Calculated results with some random noise added

According to approximate HSE06, a nearest-neighbor pair of a N_Ge substitution and an In_Ge substitution in diamond-cubic Ge has a depth of the 0/-1 level below the CBM of -0.12 eV.